Surrogate-model predictions

[ML-predicted r²SCAN+rVV10] Nb(100) on a Rh(100) substrate: work of separation W_sep = 5.32 J/m2